Estimates, from a fitted model

# ML-estimated energy gap [eV]; ML-estimated melting temperature [K]; ML-estimated bulk modulus B [GPa]
CaAl1.94Sb0.06S4: 4.39, 1400, 44.7
Zn3Ga2S6: 3.34, 1400, 64
K3Li2Ca3Co2As5: 0.76, 1200, 35.3
SrSmSi4N7: 4.53, 2200, 173
K2HgSe2: 2.38, 920, 19.9
Tl0.96Rb0.04PbI3: 2.20, 630, 15.2
CoO5ScV: 1.96, 1600, 109
KRe2FeV2O14: 1.74, 1100, 49.6
Hg3(OI)2: 2.21, 730, 33.6
CaAg2GeSe4: 1.42, 1100, 41.1
Cs0.6Rb0.4Br: 6.86, 880, 14.6
Sr2Cd4InSb5: 0.31, 1100, 40.3
Pb0.9Ge0.1S: 0.84, 1100, 42.8
PrMg2ZnSb2As: 0.37, 1300, 49.4
Se0.95B0.05: 1.89, 470, 14.0
Li3SbO0.03S2.97: 2.66, 920, 27.3